All values below are estimates from a machine-learned model of what the named method would give, not calculations or measurements. Some random noise has been added.

For a system consisting of the C_Si substitutional defect at the interface of Si(110) with an overlayer of GdSi$_{2}$ (remark: an idealized interface), the surrogate DFT-r2SCAN segregation energy per dopant atom is about -1.5 eV.
The surrogate DFT-HSE06 result for the association energy (neutral pair from neutral constituents, energy cost of separating the pair) of the N_Ge–Ga_Si center in zincblende SiGe (an ordered alloy) is about 2.1 eV.
At the surrogate DFT-HSE06 level, the binding energy (neutral defects, > 0 is attractive) for the (Zn_i–Cl_O) defect complex in rutile SnO2 (P42/mnm) is -0.16 eV.
The surrogate DFT-r2SCAN dopant segregation energy for the Cu interstitial at the a-HfTiO$_{4}$/Si(100) interface (remark: an idealized interface; a learned potential made the glass) is -0.26 eV.
The surrogate r2SCAN+rVV10 result for the relaxed work of separation (cost per unit area of detaching the film, with the impurity on the more favourable face) of the W(110)/LaPO$_{4}$(010) (monazite type) interface with 7.0e14 O atoms per square centimetre (remark: this method failed a lab check: a work of adhesion's change between two substrates) is 0.96 J m⁻².
In the case of the AuZn (relaxed from COD 1510322)/Si(110) interface with an interstitial Fe atom (remark: an idealized interface), the interfacial segregation energy (energy at the preferred interface site, taking the semiconductor interior as zero) from surrogate DFT-r2SCAN is -1.6 eV.
When S on a host lattice site in the interfacial region of Hf$_{2}$Si (CuAl2 type)/Ge(100) (remark: an idealized interface) is treated with surrogate DFT-r2SCAN, the segregation energy per dopant atom is -3.23 eV.
For the Al interstitial at the interface of YGe (CrB type) on Si(110) (remark: an idealized interface), the surrogate DFT-r2SCAN segregation energy per atom (most stable interface position minus a position inside the semiconductor) is -2.7 eV.
According to surrogate DFT-r2SCAN, the best-site segregation energy (interface minus semiconductor interior) for an extra S atom between lattice sites at an interface site in the IrSi/SiGe(110) stack (remark: an idealized interface) equals -2.85 eV.
For reference, the surrogate DFT-r2SCAN best-site segregation energy (interface minus semiconductor interior) for Ru at an interstitial site placed at the Au-on-SiGe(110) interface (remark: an idealized interface) is -1.37 eV.
For a system consisting of interstitial Na neighboring Y replacing Ge in zincblende Si₀.₅Ge₀.₅ (modeled as an ordered alloy), the surrogate DFT-HSE06 binding energy Eb (positive if bound) for neutral defects is about 2.2 eV.
Surrogate DFT-r2SCAN puts the segregation energy (dopant energy at the best interface site minus that inside the semiconductor) for the Ru interstitial at the interface of Rh$_{2}$Si (Co2Si type) on Si(111) (remark: an idealized interface) at -2.39 eV.
For a system consisting of a pair made of a vanadium substitutional on silicon and a ruthenium substitutional on silicon in zinc-blende Si₀.₅Ge₀.₅ (an ordered alloy), the surrogate DFT-HSE06 binding energy Eb (positive if bound) for neutral defects is 1.4 eV.
Question: For the Sc(0001)/MgAl$_{2}$O$_{4}$(001) (spinel type) boundary decorated with 1.2e15 O atoms per square centimetre (remark: not checked against measurements), what is the work of adhesion (energy per area to part the interface into relaxed surfaces, leaving the impurity where the energy is lower) in surrogate DFT-r2SCAN? Answer: 1.45 J m⁻².
